Estimates from a network trained on simulations for materials that may not exist

When Ba2TbFeO6 in Fm-3m is calculated with ML-r2SCAN+U (remark: 4f moments left out), the volume scaling exponent of the magnetic moment is 0.56.